Machine-learning estimates for known or invented materials (not simulated directly)

- YSb₃O₉(001) (space group Cmcm): ML-r²SCAN surface energy 1.35 J/m²
- WMoTeSeS₂(101̄2) (space group P3m1): ML-r²SCAN+rVV10 surface energy 1.23 J/m²
- InTiMo₂O₆(113) (space group Amm2): ML-r²SCAN surface energy 0.79 J/m²
- Rh2Mg3Zn (space group P63/mmc), (0001) surface: ML-r²SCAN+rVV10 surface energy 1.32 J/m²
- MoTc₄BeSi₂(110) (space group I4/mcm): ML-r²SCAN surface energy 2.45 J/m²
- Ba₁₇BeSb₂P₉(011̄) (space group P1̄): ML-r²SCAN+rVV10 surface energy 0.49 J/m²
- Ta7Mo (space group Pmmm), (116) surface: ML-r²SCAN surface energy 2.70 J/m²
- cesium tetrahydroborate(001) (space group P4₂/nmc): ML-r²SCAN surface energy 0.08 J/m²